Rough figures, taken from calculations and perturbed at random.

Turning to the copper–tin complex (Cu<sub>i</sub>–Sn<sub>Hf</sub>) in baddeleyite-type hafnia, the approximate r2SCAN double donor level (+2/+1) above E<sub>v</sub> amounts to 1.33 eV.
Within the approximate HSE06 approximation, the migration barrier for 3D percolation for H migration by the interstitial mechanism in BAs (F-43m, zinc-blende, charge -1) takes the value about 0.80 eV.
Modelling the Σ3(112) grain boundary of tungsten with solute C in interstice 1 with approximate r2SCAN, one finds that the segregation energy per defect is -1.22 eV.
Approximate r2SCAN+rVV10 | the Cu (111)/Mo<sub>2</sub>N (001) (anti-anatase type) interface | W<sub>sep</sub> | about 2.70 J/m2
Our approximate r2SCAN estimate of the lowest energy found at a separation of 3.86 Å relative to the nearest-neighbor pair (charge state 0) for F on O's site next to N on O's site in theta-Al2O3 (C2/m) is 0.24 eV.
Going by approximate r2SCAN, the lowest energy found at a separation of 4.45 Å relative to the nearest-neighbor pair (charge state -2) for Lu on Hf's site next to N on O's site in monoclinic HfO2 (P21/c) should be -0.12 eV.
For reference, the approximate HSE06 metastable double acceptor level (−1/−2) below E<sub>c</sub> for the fluorine–fluorine complex (FO–FO) in corundum (aluminum oxide) is 0.46 eV.
Approximate r2SCAN puts the 3D migration energy E<sub>m</sub> (upper bound) for Vac<sub>O</sub>-mediated Cl<sub>O</sub> diffusion in aluminum oxide (Al<sub>2</sub>O<sub>3</sub>) (C2/m, θ-phase, q = +1) (remark: At the highest saddle the closed shell isn't the lowest electronic state) at about 5.0 eV.
If you need the conduction band step from PtTeS to MoSi<sub>2</sub>N<sub>4</sub> for a bilayer with MoSi<sub>2</sub>N<sub>4</sub> on top of PtTeS, approximate r2SCAN+rVV10 with HSE06 band edges gives about 2.00 eV.
We consider a (10-13) ruthenium grain boundary (form 2) decorated with boron impurities at interstitial positions 1, 2 and 3, for which the approximate LDA (Quantum ESPRESSO, on a learned potential's structure) segregation energy per defect is about -1.58 eV.
Result for W alloyed with Be (T = 800 K), approximate r2SCAN level, grain boundary segregation free energy: -1.97 eV.
